Estimates for ideal, clean interfaces

crystal & theory & remark & W_sep [J m⁻²] \\
\hline
MoP2 (010)/MgBr2 (0001) interface & estimated r2SCAN+rVV10 & this method failed a lab check: work of separation & 0.2 \\
BiPO4 (0001)/Si (111) interface & estimated r2SCAN+rVV10 & - & 1.9 \\
Pd3Sn (110)/YPt3 (110) interface & estimated r2SCAN+rVV10 & - & 4.2 \\
K2Te (110)/SrZnO2 (001) interface & estimated r2SCAN+rVV10 & - & 0.9 \\
TiN (100)/TaC (100) interface & estimated r2SCAN+rVV10 & - & 1.3 \\
Ir (100)/RbCaF3 (110) interface & estimated r2SCAN+rVV10 & this method failed a lab check: work of separation & 0.7 \\
Pd2Si (11-21)/1T'-MoTe2 (001) interface & estimated r2SCAN+rVV10 & - & 0.9 \\
Zr5Te6 (11-20)/La2O2S (0001) interface & estimated r2SCAN+rVV10 & this method failed a lab check: work of separation & 1.3 \\
Cu (100)/K2SO4 (001) interface & estimated r2SCAN+rVV10 & this method failed a lab check: work of separation & 0.3 \\
VN (100)/Ta2Se3 (10-1) interface & estimated r2SCAN+rVV10 & - & 0.8 \\
CoPt (100)/Ni3Sn4 (100) interface & estimated r2SCAN+rVV10 & - & 3.6 \\
R-3c LaAlO3(0001) on C2/c CaAl4O7(100) & estimated r2SCAN+rVV10 & - & 2 \\